# Approximate values from a learned model for possibly hypothetical materials (not calculations)

[ML-HSE] Ag2BaSe2 (R-3, #148): ε∞ = 6.65
[ML-r²SCAN] ScLaO2Se (P4mm, #99): ε∞ = 5.21
[ML-r²SCAN] Zn9I2O8F16 (R-3, #148): high-frequency dielectric constant ε∞ (r2SCAN) = 3.02
[ML-HSE] WCu2Cd2Al3O12 (P1, #1): ε∞ = 5.30